Q: What does ML-r2SCAN meta-GGA give for a (102)-oriented surface of AlGe2N4 (No. 122)?
A: The work function is 5.9 eV.

Task: estimate the ML-r2SCAN+rVV10 result for amorphous Al–Si–Nb–O (23.2 at.% Al, 11 at.% Si, 2.6 at.% Nb and 63.2 at.% O) (remark: a learned potential made the glass).
Answer: Young's modulus 113 GPa